Estimated by a model fitted to DFT

P63/mmc Co(10-11) on P4/mmm FeNi(101) by ML-predicted r2SCAN+rVV10 -> work of separation (WoS) 5.2 J/m²
WN (0001) [P6̄m2] on a TiGa₃ (112) [I4/mmm] substrate by ML-predicted r2SCAN+rVV10 -> work of separation (WoS) 4.5 J/m²